Within ML-r2SCAN meta-GGA, Bi2Al4In5 (Immm, No. 71) is found to have a reflectance (λ = 650 nm) of 80.5 %. Within ML-r2SCAN meta-GGA, Zr6PtMo2 (P-62m, No. 189) is found to have a reflectance (λ = 650 nm) of 60.6 %. Sr4Ti3Ga4Rh2Au3 (P4/mmm, No. 123) was studied in ML-r2SCAN meta-GGA, where its reflectance (λ = 650 nm) equals 51.6 %. Within ML-r2SCAN meta-GGA, Au5ZnBi (Cmcm) is found to have a reflectance (λ = 650 nm) of 72.6 %. Within ML-r2SCAN meta-GGA, Zr5Sc13ZnNi6 (C2/m) is found to have a reflectance (λ = 650 nm) of 54.2 %. SrZrAgAl2 (Imm2, No. 44) was studied in ML-r2SCAN meta-GGA, where its reflectance (λ = 650 nm) equals 52.8 %. ordered LaCu2In0.5Ga1.5 (P-4m2, No. 115) was studied in ML-r2SCAN meta-GGA, where its reflectance (λ = 650 nm) equals 57.5 %. YZnAu4 (C2/m, No. 12) was studied in ML-r2SCAN meta-GGA, where its reflectance (λ = 650 nm) equals 63.1 %. Within ML-r2SCAN meta-GGA, Sr2Au3AgAl4 (P-4m2, No. 115) is found to have a reflectance (λ = 650 nm) of 67.3 %. Within ML-r2SCAN meta-GGA, Zn2Pd4CuSb (R-3m, No. 166) is found to have a reflectance (λ = 650 nm) of 60.0 %. Ba9Ca6MnZn3Ag7 (Amm2, No. 38) was studied in ML-r2SCAN meta-GGA, where its reflectance (λ = 650 nm) equals 65.2 %. Within ML-r2SCAN meta-GGA, Sc2Pd3Mg4 (C2/m, No. 12) is found to have a reflectance (λ = 650 nm) of 61.2 %. Within ML-r2SCAN meta-GGA, Ta3Co2Pd2 (I4/mmm) is found to have a reflectance (λ = 650 nm) of 55.8 %. Within ML-r2SCAN meta-GGA, LaYZn2Mn2 (P-3m1) is found to have a reflectance (λ = 650 nm) of 58.8 %. Y6Zn3Ni3Pd3Pt4 (Pccm, No. 49) was studied in ML-r2SCAN meta-GGA, where its reflectance (λ = 650 nm) equals 56.8 %. LaGd3Y8Cd4S3O (R3m, No. 160) was studied in ML-r2SCAN meta-GGA, where its reflectance (λ = 650 nm) equals 52.1 %. Sc3PtGaAl2Ge2 (Amm2, No. 38) was studied in ML-r2SCAN meta-GGA, where its reflectance (λ = 650 nm) equals 50.6 %. U4SbNSe2 (Cmcm, No. 63) was studied in ML-r2SCAN+rVV10, where its reflectance (λ = 650 nm) equals 41.4 %. PuAl2SnPd6 (C2/m, No. 12) was studied in ML-r2SCAN meta-GGA, where its reflectance (λ = 650 nm) equals 58.6 %. Within ML-r2SCAN meta-GGA, Cr4MnIr (P4/mmm, No. 123) is found to have a reflectance (λ = 650 nm) of 54.2 %. Cu3AuY (Imma, No. 74) was studied in ML-r2SCAN meta-GGA, where its reflectance (λ = 650 nm) equals 65.2 %. Nb2ZnGa (Pmmm) was studied in ML-r2SCAN meta-GGA, where its reflectance (λ = 650 nm) equals 51.9 %. Ti2OSe2 (I4/mmm, No. 139) was studied in ML-r2SCAN meta-GGA, where its reflectance (λ = 650 nm) equals 35.6 %. ordered LuAl0.8In0.2 (P4/mmm, No. 123) was studied in ML-r2SCAN meta-GGA, where its reflectance (λ = 650 nm) equals 61.8 %. Sr2CrNi3Te6 (P4/mmm, No. 123) was studied in ML-r2SCAN+rVV10, where its reflectance (λ = 650 nm) equals 36.9 %. Within ML-r2SCAN meta-GGA, IrPdTi3 (Pnma) is found to have a reflectance (λ = 650 nm) of 55.2 %. Within ML-r2SCAN meta-GGA, P9Nb5B4 (P-62m, No. 189) is found to have a reflectance (λ = 650 nm) of 48.6 %. Sr3PdP4 (Immm, No. 71) was studied in ML-r2SCAN meta-GGA, where its reflectance (λ = 650 nm) equals 32.3 %. Within ML-r2SCAN meta-GGA, La3Au4Sn4 (Immm, No. 71) is found to have a reflectance (λ = 650 nm) of 51.8 %. CaRh2Si (P63/mmc) was studied in ML-r2SCAN meta-GGA, where its reflectance (λ = 650 nm) equals 61.6 %. La2AuF (R3m, No. 160) was studied in ML-r2SCAN meta-GGA, where its reflectance (λ = 650 nm) equals 61.0 %. Y8In3Te4S (R-3, No. 148) was studied in ML-r2SCAN+rVV10, where its reflectance (λ = 650 nm) equals 39.6 %.